# Predictions of a model fitted to DFT for real and hypothetical materials (not calculations)

With ML-PBE0, we obtain for NaNdO2 [I41/amd] (remark: without LO-TO splitting) a maximum zone-center phonon frequency (no LO-TO splitting) of 394 1/cm. With ML-r2SCAN+U, we obtain for CuSiF6 (copper fluorosilicate) [R-3] (remark: without LO-TO splitting) a maximum zone-center phonon frequency (no LO-TO splitting) of 762 1/cm.